# Values estimated by a neural network for real and hypothetical materials (not simulated directly)

Mn6Fe6Sb4Pt17 (R3m) by ML-DFT-PBEsol => predicted band gap 0.00 eV
Mg8Ga6Co15As9 (P-3m1, trigonal) by ML-DFT (r2SCAN) => predicted band gap 0.00 eV